About these data: all values are estimated by a machine-learned model of the named method and are neither calculated nor measured. Some random noise has been added.

For an interface between AlLaO3 and Ge(001) containing a substitutional boron atom (remark: an idealized interface; a learned potential made the glass), the bulk-to-interface segregation energy expected from surrogate DFT (r2SCAN) is about -1.7 eV.
Evaluating the trap binding energy (last interstitial only, all species neutral, positive if trapped) for the complex formed when a single boron interstitial joins the vacancy-centred Bi3V cluster in diamond cubic Si (Fd-3m) with surrogate hybrid DFT (HSE06) gives 3.6 eV.
[surrogate r²SCAN+rVV10] The relaxed work of adhesion for IrO2(110) (rutile structure) coated with Au(001), with 8.8 atoms of oxygen per square nanometre at the boundary (remark: this method has passed no lab check, and failed one on pairs that react) is about 1.90 J m-2.
In the case of Co incorporated on the Ga sublattice adjacent to interstitial Sc in zincblende gallium(III) phosphide (F-43m), the binding energy (positive if they attract) (between neutral defects) from surrogate hybrid DFT (HSE06) is 1.92 eV.
Surrogate DFT (r2SCAN) | a layer of In(101) on a substrate of WSi2(001) (molybdenum disilicide structure) with chlorine at 0.33 monolayer coverage sandwiched between them (remark: not checked against measurements) | relaxed separation work (lower of the values for leaving the impurity on the film or on the substrate) | 0.71 J m-2
The value we adopt for the surrogate DFT (r2SCAN) interface segregation energy of the Sc0.9Al0.1O1.5/Si(001) heterointerface hosting one zirconium atom in an interstitial position (remark: an idealized interface; a learned potential made the glass) is about -3.8 eV.
Question: For a vacancy of Sr next to Ni on Sr's site in tetragonal SrTiO3 (I4/mcm), what is the E_bind (> 0 is attractive) for neutral defects in surrogate hybrid DFT (HSE06)? Answer: 2.4 eV.
The pair binding energy (neutral pair from neutral constituents, positive = bound) obtained with surrogate hybrid DFT (HSE06) for Sc_Ga-C_i in beta-gallium oxide is about 0.2 eV.
System: Ta on Hf's site next to interstitial Ru in monoclinic HfO2 (P21/c); functional: surrogate hybrid DFT (HSE06); binding energy (neutral pair from neutral constituents, isolated defects minus complex): 1.19 eV.
